## Mg₃Ge₁₀Ru₂O₁₀ (space group F4̄3m)
ML-r²SCAN+rVV10 results
density ρ: 5.52 g cm⁻³

## Ba₂Ru₃O₈ (space group C2/m)
ML-PBE0 results
estimated smallest direct gap: 2.11 eV